Estimates, from a fitted model

compound | ML-estimated thermal conductivity [W/(cm K)]
Sn₀.₉₆Ge₀.₀₄Se 0.0124
Ru₄Tb₄N₂O₁₇ 0.0233
CoZrO 0.114
Fe₃CrHf 0.073
CoNbO₆Sn 0.0489
Ge₃Be₂Cu₃Te₈ 0.0312
CoRbSb 0.0311
Ag3NbO2.42Se1.58 0.0060
ZnTmBSe₄ 0.0147
monoclinic CaSr₅Se₆ (C2/m, #12) 0.0414
NbN₂ (niobium dinitride) 0.314
SrGa₁.₈Al₀.₂O₄ 0.0300
Ca₀.₈₈Sn₀.₁₂Se 0.0185
AgCr1.32Sn0.68S4 0.0102
LiFe₀.₄₇Lu₀.₅₃F₄ 0.0276
Ta2Te 0.070
Ag₁₂As₄S₁₃ 0.00332
ZnH2S2O8 0.0150
Co₃Fe₄V₆O₂₄ 0.0304
Cu3NbS3.24Se0.76 0.0292
Fe₂O₂Se 0.0420
GeAsS 0.0338
InYLi₂F₈ 0.0231
cubic Al₅Pr₃O₁₂ (Ia3̄d, #230) 0.082